Machine-learning estimates for materials that may not exist.

Calculations on MgS/In0.375Ga0.625As0.8125Sb0.1875 grown on GaAs(001) with ML-HSE06 with spin–orbit coupling (remark: this method failed a lab check) yield a VBO (MgS relative to In0.375Ga0.625As0.8125Sb0.1875) of -2.49 eV.
Calculations on Al0.125Ga0.875As0.25P0.75/Ga0.25In0.75P grown on GaAs(110) with ML-HSE06 with spin–orbit coupling (remark: this method failed a lab check) yield a VBO (Al0.125Ga0.875As0.25P0.75 relative to In0.75Ga0.25P) of 0.02 eV.
With ML-HSE06 with spin–orbit coupling, we obtain for In0.5625Ga0.4375As0.875P0.125/Ga0.8125Al0.1875As grown on GaAs(001) (remark: this method failed a lab check) a VBO (In0.5625Ga0.4375As0.875P0.125 relative to Al0.1875Ga0.8125As) of 0.25 eV.
With ML-HSE06 with spin–orbit coupling, we obtain for GaAs/CdTe0.25S0.75 grown on In0.375Ga0.625As(001) (remark: this method failed a lab check) a VBO (GaAs relative to CdS0.75Te0.25) of 0.68 eV.